Estimated by a model fitted to DFT

compound & theory & remark & W_sep [J/m^2] \\
\hline
NdCd(100)/Ga2AsP(112) [zincblende (110)] junction & ML-predicted r²SCAN+rVV10 & this method failed a lab check: work of separation & 2.22 \\
Lu(10-10)/TiC(100) junction & ML-predicted r²SCAN+rVV10 & - & 2.83 \\
Mg3P2(110)/BAs(110) junction & ML-predicted r²SCAN+rVV10 & - & 1.09 \\
Pb(001)/Ca-terminated orthorhombic perovskite-structured CaTiO3(010) stack & ML-predicted r²SCAN+rVV10 & this method failed a lab check: a work of adhesion's change between two substrates & 0.41 \\
Nb2Se(001)/Pt(111) junction & ML-predicted r²SCAN+rVV10 & - & 2.43 \\
CuMnAs(100)/BaPdS2(110) junction & ML-predicted r²SCAN+rVV10 & this method failed a lab check: work of separation & 1.26 \\
hexagonal Co(10-11)/Ti2O(0001) junction & ML-predicted r²SCAN+rVV10 & - & 5.49 \\
P6/mmm YSi2(10-10) on Fm-3m TiN(100) & ML-predicted r²SCAN+rVV10 & - & 1.34 \\
Nb6C5(11-1)/IrGe(001) junction & ML-predicted r²SCAN+rVV10 & - & 3.47 \\
Hf(0001)/γ-LiAlO2-structured LiAlO2(100) stack & ML-predicted r²SCAN+rVV10 & this method failed a lab check: a work of adhesion's change between two substrates & 0.89 \\
I4/mmm Mn2Au(110) on P6/mmm BaAg5(10-10) & ML-predicted r²SCAN+rVV10 & - & 1.77 \\
Ru(0001)/LiI(100) junction & ML-predicted r²SCAN+rVV10 & this method failed a lab check: work of separation & 0.72 \\